Surrogate-model predictions

rutile germania (P4_2/mnm), interstitial boron diffusion, 1- charge state; ML-estimated hybrid DFT (HSE06); migration barrier: 1.7 eV